Crystal; Method; Remark; Work of separation W_sep [J/m²]
InI homobilayer; ML-r²SCAN+rVV10; this method failed a lab check; 0.267
Nb2AgS4 homobilayer; ML-r²SCAN+rVV10; this method failed a lab check; 0.406